Predictions of a model fitted to DFT for known or invented materials:

formula  symmetry  theory  remark  minimum lattice thermal conductivity [W/(m K)]
AgSrBa₂  P2₁2₁2₁  ML-r2SCAN meta-GGA  probably metallic, and in good metals electrons carry most of the heat  0.207
BiPdF₆  C2/m  ML-r2SCAN+rVV10  -  0.588
Ni₂MgSrF₈  Cmmm  ML-r2SCAN meta-GGA  -  1.15
SnTiRaBaO₆  P3̄m1  ML-r2SCAN meta-GGA  -  1.30
ZnMg₂O₃  Immm  ML-r2SCAN meta-GGA  -  2.23
In₃BeTiY₃S₁₁  Ccce  ML-r2SCAN meta-GGA  -  0.757
BiAlYCs₃Sb₂  P4/nmm  ML-r2SCAN+rVV10  -  0.246
Sr3LiMn2Ti2As12  C2/m  ML-r2SCAN+U  probably metallic, and in good metals electrons carry most of the heat  0.625
VFeCu4  C2/m  ML-r2SCAN meta-GGA  probably metallic, and in good metals electrons carry most of the heat  1.14
ScPdCuIn  F-43m  ML-r2SCAN meta-GGA  probably metallic, and in good metals electrons carry most of the heat  0.776
TeSO  P4̄  ML-r2SCAN meta-GGA  -  0.421
Pd₆CuAlHf₁₆  I4̄m2  ML-r2SCAN meta-GGA  probably metallic, and in good metals electrons carry most of the heat  0.605
La₃ZnSi₃PdRh₃  Cmcm  ML-r2SCAN meta-GGA  probably metallic, and in good metals electrons carry most of the heat  0.734
PtTi₅Ra₂Ba₄O₁₈  P1̄  ML-r2SCAN meta-GGA  -  1.09
Al₃Ni₂Mg  P4/mmm  ML-r2SCAN meta-GGA  probably metallic, and in good metals electrons carry most of the heat  1.30
La2SnO4  C2/m  ML-r2SCAN+rVV10  -  0.728
CdCu₂SiS₄  I4̄2m  ML-r2SCAN meta-GGA  -  0.828
Ga₂AlNa₃Si₃Ge₆  P31m  ML-r2SCAN+rVV10  -  0.785
Co₄Ca₃Si₄  I4̄3m  ML-r2SCAN meta-GGA  probably metallic, and in good metals electrons carry most of the heat  1.22
URu₂LaN  Cmcm  ML-r2SCAN meta-GGA  probably metallic, and in good metals electrons carry most of the heat  0.667
CrFeS₄  P2/m  ML-r2SCAN+rVV10  probably metallic, and in good metals electrons carry most of the heat  0.93
CuErC₄  Pbam  ML-r2SCAN meta-GGA  probably metallic, and in good metals electrons carry most of the heat  1.43
ScSr₂H₃Ge₄  P4̄m2  ML-r2SCAN meta-GGA  probably metallic, and in good metals electrons carry most of the heat  0.744
Ni₃Te₄  Fd3̄m  ML-r2SCAN meta-GGA  probably metallic, and in good metals electrons carry most of the heat  0.579